# Properties predicted by machine learning for materials that may not exist

Calculations on AgAsSe (Pna21) with ML-DFT-r2SCAN yield a Debye temperature of the mean phonon frequency of 242 K.
Calculations on K6InP3 (P21/m) with ML-r2SCAN+rVV10 yield a Debye temperature of the mean phonon frequency of 254 K.
With ML-DFT-r2SCAN, we obtain for BaAs3 (C2/m) a Debye temperature of the mean phonon frequency of 257 K.
With ML-r2SCAN+rVV10, we obtain for ZrBi (Fm-3m) a Debye temperature of the mean phonon frequency of 211 K.